Machine-learning estimates, not calculations

YB₁₂(100) on top of CaO(100)
functional: ML-r2SCAN+rVV10
remark: this method failed a lab check: work of separation
work of separation: 0.95 J/m²

AgMg(110) on SrO-ended SrTiO3(001) (cubic perovskite structure)
functional: ML-r2SCAN+rVV10
remark: this method failed a lab check: a work of adhesion's change between two substrates
work of separation: 0.79 J/m²

Ta₂Si(101) on top of PtTe(0001)
functional: ML-r2SCAN+rVV10
work of separation: 1.65 J/m²

I4/mmm NbGa3(112) on Pbcn Rh2O3(100)
functional: ML-r2SCAN+rVV10
remark: this method failed a lab check: work of separation
work of separation: 3.12 J/m²

ScNi₂(110) on top of ZrH₂(101)
functional: ML-r2SCAN+rVV10
work of separation: 2.94 J/m²

P4/mmm PdHg(110) on I4/mmm In(101)
functional: ML-r2SCAN+rVV10
work of separation: 1.76 J/m²

MoSi₂(101) on top of RuAs₂(010)
functional: ML-r2SCAN+rVV10
remark: this method failed a lab check: work of separation
work of separation: 2.3 J/m²

Sr(111) bonded to TiSi-terminated Mn5Si3-type Ti₅Si₃(101̄1)
functional: ML-r2SCAN+rVV10
remark: this method has passed no lab check, and failed one on pairs that react
work of separation: 1.76 J/m²

Fd-3m LaRu2(110) on Im-3m Ir3Ge7(110)
functional: ML-r2SCAN+rVV10
work of separation: 3.33 J/m²

PdAs₂(100) on top of Lu(101̄1)
functional: ML-r2SCAN+rVV10
work of separation: 3.37 J/m²

Cu₃Au(111) bonded to thortveitite-type Y₂Si₂O₇(110)
functional: ML-r2SCAN+rVV10
remark: this method failed a lab check: a work of adhesion's change between two substrates
work of separation: 0.94 J/m²

BiTi₈O₇(010) on top of Ti(0001)
functional: ML-r2SCAN+rVV10
work of separation: 3.3 J/m²

Y₂C₃(110) on top of SrPd₅(101̄0)
functional: ML-r2SCAN+rVV10
work of separation: 3.64 J/m²

NiB(010) on top of KTaO₃(110)
functional: ML-r2SCAN+rVV10
remark: this method failed a lab check: work of separation
work of separation: 0.82 J/m²

TiTc(111) on top of Ag₂F(101̄0)
functional: ML-r2SCAN+rVV10
work of separation: 3.19 J/m²

SrRuO₃(010) on top of NiSi₂(110)
functional: ML-r2SCAN+rVV10
work of separation: 2.51 J/m²

K₂Se₃(010) on top of BaSe(100)
functional: ML-r2SCAN+rVV10
work of separation: 0.38 J/m²

Cmc21 Si2N2O(110) on Fd-3m ZnCr2O4(110)
functional: ML-r2SCAN+rVV10
work of separation: 2.06 J/m²

Tl(0001) bonded to In₂O₃(0001) (corundum type)
functional: ML-r2SCAN+rVV10
remark: this method failed a lab check: a work of adhesion's change between two substrates
work of separation: 1.08 J/m²

VTc(110) on top of Fe₃Al(100)
functional: ML-r2SCAN+rVV10
work of separation: 4.57 J/m²

TmIn₃(100) on top of Ti₂N(110)
functional: ML-r2SCAN+rVV10
work of separation: 3.16 J/m²

Ni₃P(100) on top of Pd(111)
functional: ML-r2SCAN+rVV10
work of separation: 3.49 J/m²

CuSe₂(010) on top of YSe(100)
functional: ML-r2SCAN+rVV10
work of separation: 1.83 J/m²

Ti₂N(110) on top of NiMnSb(111)
functional: ML-r2SCAN+rVV10
work of separation: 3.6 J/m²

PdSb₂(100) on top of ThTe(111)
functional: ML-r2SCAN+rVV10
work of separation: 2.42 J/m²

PtGe(001) on top of ThGe(100)
functional: ML-r2SCAN+rVV10
work of separation: 1.98 J/m²

R-3m RbLaS2(0001) on C2/c CaAl4O7(110)
functional: ML-r2SCAN+rVV10
work of separation: 0.6 J/m²

P63cm GdInO3(10-10) on I41/amd HfSiO4(100)
functional: ML-r2SCAN+rVV10
work of separation: 1.82 J/m²

Amm2 KNbO3(100) on P4/nmm Bi2OS2(001)
functional: ML-r2SCAN+rVV10
work of separation: 0.32 J/m²

V₃Ge(111) on top of Ta₂GaC(0001)
functional: ML-r2SCAN+rVV10
work of separation: 4.5 J/m²

Fm-3m MgO(100) on Pm-3m K3AuO(110)
functional: ML-r2SCAN+rVV10
work of separation: 0.55 J/m²

MnIr(101) on top of TlI(010)
functional: ML-r2SCAN+rVV10
remark: this method failed a lab check: work of separation
work of separation: 0.91 J/m²